Estimates, from a fitted model

For each compound: ML-estimated formation enthalpy [eV atom⁻¹]; ML-estimated bulk modulus [gigapascals]
TbCo4Si: -0.42 154
ZrF2: -3.28 85
ClOF (#19): -0.33 10.4
Ca12EuLu2Pd2O20: -3.03 123
LiIr5Se8: -0.45 115
H4As4: 0.14 11.7
KAl: -0.01 17.0
Cs4CdI6: -1.54 10.0
TlLi2Se2: -0.92 26.3
V2La2O2: -1.97 99
AsH2SeCsF10 (#2): -2.05 13.1
Ca3Al8: -0.28 60
SrBrCl: -2.71 34.9
Ge2Rh: -0.41 151
Sm4Ir4O11: -2.32 198
SbOI: -0.93 25.8
Mn2P2Se9: -0.36 24.9
Gd2Nd4O9: -3.74 133
RbBi5C2I10: -0.24 14.5
CdO10S3: -1.43 26.8
Ag3Cd2Cl7: -0.99 31.5
Tm2MnI8: -1.33 14.8
Ba2AsCl: -1.92 28.6
Ni4Au: 0.00 181